These notes report only estimates from a machine-learned model of what the named methods would give, not calculations or measurements. Some random noise has been added.

Surrogate DFT (r2SCAN) predicts the relaxed work of adhesion for the interface between Os(0001) and β-gallia-structured Ga2O3(100) containing an amount of N equivalent to 0.62 ML (remark: not checked against measurements) to be 0.10 J/m².
In surrogate r²SCAN+rVV10, the work of separation after relaxation associated with CuAu(101) on WO3(001) with 6.5 atoms/nm² of F where the two meet (remark: this method failed a lab check: a work of adhesion's change between two substrates) is 1.0 J/m².
Question: For a substitutional Re impurity at the Ge site next to a substitutional vanadium impurity at the Ge site in zinc-blende Si0.5Ge0.5 (ordered arrangement of the alloy atoms), what is the binding energy (positive if they attract) (between neutral defects) in surrogate hybrid DFT (HSE06)? Answer: 1.3 eV.
The surrogate r²SCAN+rVV10 result for the work of separation after relaxation of the Co(0001)/YOF(0001) stack with N at 8.1 atoms per nm² between the layers (remark: this method failed a lab check: a work of adhesion's change between two substrates) is 0.5 J/m².
In surrogate hybrid DFT (HSE06), the binding energy (positive if they attract) (between neutral defects) associated with a Pt-for-Al substitution next to a Pd interstitial defect (Pt_Al–Pd_i) in theta-Al2O3 is 0.85 eV.
Surrogate DFT (r2SCAN) | an interface holding 1/3 ML of Cr between CuZn(110) and WSi2(001) (remark: not checked against measurements) | relaxed interfacial work of separation | 2.30 J/m²
Here the relaxed interfacial work of separation for TiAl(101)/CaF2(111) with Cl at 8.9 atoms per nm² between film and substrate (remark: this method failed a lab check: a work of adhesion's change between two substrates) is given by surrogate r²SCAN+rVV10 as 0.2 J/m².
The value we adopt for the surrogate DFT (r2SCAN) segregation energy (negative when the best interface site is more stable than a site inside the semiconductor) of a substitutional Sn atom at the interface between CaGe and Ge(110) (remark: an idealized interface) is 0.2 eV.
If you need the segregation energy per atom (most stable interface position minus a position inside the semiconductor) for an interface between Ni2B and Ge(111) containing substitutional In (remark: an idealized interface), surrogate DFT (r2SCAN) gives about -0.4 eV.
Within the surrogate hybrid DFT (HSE06) approximation, the binding energy Eb (positive means attraction) for neutral pair from neutral constituents for a complex of a B-on-Ge substitution and a Cu-on-Ge substitution in zincblende GeSi (long-range-ordered alloy) takes the value 0.48 eV.
Using surrogate DFT (r2SCAN), we find that the energy of segregation (dopant at the optimal interface site minus dopant in the semiconductor) for one Se atom in place of a host Ge atom at the plane of contact between CaGe and Ge(110) (remark: an idealized interface) is -2.3 eV.
